{"formula": "C₆H₈KVO₄", "sg": "C2/c, no. 15", "xc": "ML-r2SCAN+SOC", "spin-splitting energy ΔE (VB) [meV]": 0.00}
{"formula": "Ac₂As₄H₄SeS₄", "sg": "R-3m, no. 166", "xc": "ML-r2SCAN+SOC", "spin-splitting energy ΔE (VB) [meV]": 0.00}
{"formula": "Fr₂Mg₃Br₈", "sg": "C2/m, no. 12", "xc": "ML-r2SCAN+SOC", "spin-splitting energy ΔE (VB) [meV]": 0.00}
{"formula": "Tl₂SrSnCl₆", "sg": "P-1, no. 2", "xc": "ML-r2SCAN+SOC", "spin-splitting energy ΔE (VB) [meV]": 0.00}
{"formula": "CdAl₂(SeO₃)₄", "sg": "P-1, no. 2", "xc": "ML-r2SCAN+SOC", "spin-splitting energy ΔE (VB) [meV]": 0.00}
{"formula": "BaPdO3", "sg": "Cmcm", "xc": "ML-r2SCAN+SOC", "spin-splitting energy ΔE (VB) [meV]": 0.00}
{"formula": "RaCaO₂", "sg": "Pnma, no. 62", "xc": "ML-r2SCAN+SOC", "spin-splitting energy ΔE (VB) [meV]": 0.00}
{"formula": "MgRhF₅", "sg": "C2/c, no. 15", "xc": "ML-r2SCAN+SOC", "spin-splitting energy ΔE (VB) [meV]": 0.00}